## Hf21Cu4Ge3Bi8 (#62)
ML-DFT (r2SCAN) results
absorption of a small sphere in water (700 to 1350 nm): 5.14 μm²/μm³

## Pr7NdFe4Au4C4 (#1)
ML-DFT (r2SCAN) results
formation energy with spin-orbit coupling: -0.40 eV/atom

## Ni2ScTe3 (#11)
ML-r2SCAN+rVV10 results
magnetisation: 0.023 T

## Y3CoIr (P-1)
ML-DFT (r2SCAN) results
elastic constant (C13): 54 GPa

## Zr9Ni2P4 (P4/mbm)
ML-DFT (r2SCAN) results
vibrational free energy (600 K): -127 meV/atom

## TiOsPtZn (#119)
ML-DFT (r2SCAN) results
interband ε2 (0.75 eV): 29.4

## Ca3Pd6Ga2 (#229)
ML-DFT (r2SCAN) results
transverse sound speed: 2.36 km/s

## Cu2SiSe3 (#9), Al_{Si} defect
ML-hybrid DFT (HSE06) results
remark: further charges may be stable
transition level below conduction band (0/-1): 1.36 eV